Estimates, from a fitted model

Correction: the ML-estimated band-gap energy of RbScC₂O₆ is 5.05 electron volts.

Correction: the ML-estimated band-gap energy of Na0.3Li0.7AlSe2 is 4.46 electron volts.

Correction: the ML-estimated band-gap energy of Sr₃B₂N₄ is 3.93 electron volts.